Properties predicted by machine learning for materials that may not exist.

Within ML-r²SCAN, an Au2Pb/4H-SiC (0001) Schottky contact is found to have an interface energy of 1.36 J m⁻².
NbO on InAlAs2(110) was studied in ML-r²SCAN, where its interface energy equals -0.49 J m⁻².
Ho on Ga2AsSb(001) was studied in ML-r²SCAN, where its interface energy equals -3.36 J m⁻².
Within ML-r²SCAN, a HfRh/Si (001) Schottky contact is found to have an interface energy of 0.14 J m⁻².
an Y2C/AlGaAs2 (110) Schottky contact was studied in ML-r²SCAN, where its interface energy equals -1.23 J m⁻².
Within ML-r²SCAN, a ZrRu2/InAlAs2 (001) Schottky contact is found to have an interface energy of 0.37 J m⁻².
Within ML-r²SCAN, a NbIr/AlSb (110) Schottky contact is found to have an interface energy of 0.69 J m⁻².
Within ML-r²SCAN, a Cr/Si (111) Schottky contact is found to have an interface energy of 0.73 J m⁻².
Within ML-r²SCAN, a HfSi2/BAs (001) Schottky contact is found to have an interface energy of 0.70 J m⁻².
Within ML-r²SCAN, a PdCu3/AlSb (110) Schottky contact is found to have an interface energy of 0.23 J m⁻².
Within ML-r²SCAN, a RuB2/CdZnTe2 (110) Schottky contact is found to have an interface energy of 1.49 J m⁻².
Within ML-r²SCAN, a ScSi/InP (110) Schottky contact is found to have an interface energy of -0.26 J m⁻².
Within ML-r²SCAN, an YH2/Ge (110) Schottky contact is found to have an interface energy of 0.25 J m⁻².
a HfNi2Ga/β-Ga2O3 (100) Schottky contact was studied in ML-r²SCAN, where its interface energy equals -0.82 J m⁻².
Within ML-r²SCAN, a TiIr/AlGaN2 (0001) Schottky contact is found to have an interface energy of 0.27 J m⁻².
a VPd2/4H-SiC (0001) Schottky contact was studied in ML-r²SCAN, where its interface energy equals 1.10 J m⁻².
a TiGe2/CdS (0001) Schottky contact was studied in ML-r²SCAN, where its interface energy equals 0.18 J m⁻².
Within ML-r²SCAN, NiAs on O-terminated diamond(110) is found to have an interface energy of 1.45 J m⁻².
Within ML-r²SCAN, a CoSn2/BeTe (001) Schottky contact is found to have an interface energy of 0.57 J m⁻².
Within ML-r²SCAN, a ScRh/CdSe (10-10) Schottky contact is found to have an interface energy of -0.07 J m⁻².
a ScGa3/BeTe (110) Schottky contact was studied in ML-r²SCAN, where its interface energy equals 0.27 J m⁻².
a NbO/β-Ga2O3 (-201) Schottky contact was studied in ML-r²SCAN, where its interface energy equals -2.58 J m⁻².
Within ML-r²SCAN, a NiSb/GaSb (001) Schottky contact is found to have an interface energy of 0.77 J m⁻².
Hf3Rh5 on AlGaAs2(110) was studied in ML-r²SCAN, where its interface energy equals 0.80 J m⁻².